Estimates, from a fitted model

Columns: ML-estimated volume per atom [Å³]; ML-estimated bulk modulus K [GPa]; ML-estimated point of fusion [K]; ML-estimated Young modulus [GPa]
NiH12Br2O6, 10.46 23.5 543 28.7
Li2Cr2Se3O16, 13.40 26.6 599 42.5
In23V6Ba3Ge4 (P-62m, #189), 23.4 58 984 78
Li6Ba2BCl17, 23.2 20.7 613 21.8
BaTl2ZrS4, 27.1 34.9 1325 47.6
PtSnV, 18.52 137 1491 129
Y6Al23Si, 18.92 82 1431 125
Gd2Na2B2TeS10 (P21/c, #14), 21.6 36.5 1025 39.5